Estimates from a network trained on simulations for known or invented materials:

formula	space group	case	functional	IP [eV]
Sr2BeSO4F4	Pmma	(021) facet	ML-r²SCAN	7.03
Nb2Ca4O9	P-3c1	(0001) facet	ML-r²SCAN	3.72